formula & method & remark & result \\
\hline
amorphous Se60Mg27Al13 oxide & ML-r²SCAN & a learned potential made the glass & low-frequency dielectric constant 8 \\
Dy (10$\bar{1}$0) [P6$_3$/mmc]/LaGa$_3$N$_4$ (010) [Cm] [wurtzite (11-20)] & ML-r2SCAN+rVV10 with HSE06 band edges & this method failed a lab check; 4f levels left out & n-SBH 0.4 eV \\